NiPdCu₆ (P4/mmm, No. 123) was studied in ML-r2SCAN meta-GGA, where its K/G equals 3.18. YAgGe (P6̄2m, No. 189) was studied in ML-r2SCAN meta-GGA, where its K/G equals 1.60. AuHf₃Se₆ (R3̄, No. 148) was studied in ML-r2SCAN meta-GGA, where its K/G equals 2.06. Within ML-r2SCAN+U, FeHf₃F₁₅ (R3̄c, No. 167) is found to have a K/G of 1.76. Within ML-r2SCAN meta-GGA, ZrPt3Zn2 (P6/mmm) is found to have a K/G of 2.29. Within ML-r2SCAN meta-GGA, La4CuPd3 (P4/mmm) is found to have a K/G of 4.05. FeNiSbAuF₁₂ (P1̄, No. 2) was studied in ML-r2SCAN+U, where its K/G equals 1.97. SrInP (P6̄m2, No. 187) was studied in ML-r2SCAN meta-GGA, where its K/G equals 1.68. YNbGa (P4/nmm) was studied in ML-r2SCAN meta-GGA, where its K/G equals 2.44. Zr3S (Cmcm) was studied in ML-r2SCAN meta-GGA, where its K/G equals 2.14. Within ML-r2SCAN meta-GGA, Ta₂NbAlB₈ (P6/mmm, No. 191) is found to have a K/G of 1.60. Sr₈La₃Ag₁₀BPd₄ (C2/m, No. 12) was studied in ML-r2SCAN meta-GGA, where its K/G equals 2.64.